Surrogate-model predictions for known or invented materials

ML-r²SCAN+rVV10 run on SbAl [C2/m, no. 12], (40-1) face finished: surface energy γ = 0.52 J/m²
ML-r2SCAN run on Ba8Si [I4/mmm, no. 139], (110) face finished: surface energy γ = 0.29 J/m²
ML-r2SCAN run on ZrCu4Zn5 [P4/mmm, no. 123], (210) face finished: surface energy γ = 1.63 J/m²
ML-r2SCAN run on HgCd3S4 [P-43m, no. 215], (100) face finished: surface energy γ = 0.48 J/m²
ML-r²SCAN+rVV10 run on KB4CN3 [P-6m2, no. 187], (10-10) face finished: surface energy γ = 1.50 J/m²
ML-r²SCAN+rVV10 run on Mn3Cu8Ge3Se13 [P41, no. 76], (100) face finished: surface energy γ = 0.60 J/m²
ML-r2SCAN run on La3Mg7Ge4 [C2/m], (001) surface finished: surface energy γ = 0.88 J/m²
ML-r2SCAN run on RaMgAsF [P4/nmm, no. 129], (101) face finished: surface energy γ = 0.66 J/m²